Machine-learning estimates for real and hypothetical materials

| formula | space group | method | reflectance at 650 nm [%] |
|---|---|---|---|
| Ho$_{3}$Mg$_{6}$In$_{3}$Pt$_{7}$ | C2/m | ML-r2SCAN | 64.3 |
| Ti4Pt2InC2 | P63/mmc | ML-r2SCAN | 51.6 |
| Pd$_{5}$SnP | P4/mmm | ML-r2SCAN | 59.1 |
| CaHf2Mg11Zr3 | R-3 | ML-r2SCAN | 63.8 |
| Ir$_{2}$TaSi | Cmcm | ML-r2SCAN | 50.9 |
| Y$_{2}$AgPt$_{6}$ | C2/m | ML-r2SCAN | 58.8 |
| La$_{39}$MgIn$_{10}$Ir$_{17}$ | P$\bar{6}$2m | ML-r2SCAN | 53.3 |
| LiMgCuSn | F$\bar{4}$3m | ML-r2SCAN | 54.9 |
| TiCu3Ga | Cmcm | ML-r2SCAN | 51.2 |
| CaPd$_{6}$Zn$_{5}$ | Cmmm | ML-r2SCAN | 61.0 |
| CaVGa$_{3}$Ni$_{3}$Se$_{6}$ | Cmmm | ML-r2SCAN | 38.9 |
| SrSb$_{2}$As$_{3}$Au$_{3}$ | P6$_{3}$/mmc | ML-r²SCAN+rVV10 | 52.8 |
| HfTiCSe | P$\bar{6}$m2 | ML-r2SCAN | 50.2 |
| Zr$_{2}$Ag$_{8}$SbPd$_{34}$ | I$\bar{4}$3m | ML-r2SCAN | 61.3 |
| ZrTiC | C2/m | ML-r2SCAN | 46.7 |
| LaZrAgAu | Amm2 | ML-r2SCAN | 56.9 |
| Y2Al3PtIn2 | P3m1 | ML-r2SCAN | 56.1 |
| Sr2PtOs6 | P-3m1 | ML-r2SCAN | 60.3 |
| In$_{4}$SnGeAu | C2/c | ML-r2SCAN | 74.5 |
| BaIrPd | Cmce | ML-r2SCAN | 51.2 |
| Nb$_{3}$PS$_{3}$ | Pmc2$_{1}$ | ML-r2SCAN | 43.1 |
| LaScGe2 | Pnma | ML-r2SCAN | 45.1 |
| SrNi$_{4}$Mg$_{4}$ | I4/m | ML-r2SCAN | 58.3 |
| Rh$_{4}$InSc$_{12}$ | P31m | ML-r²SCAN+rVV10 | 50.3 |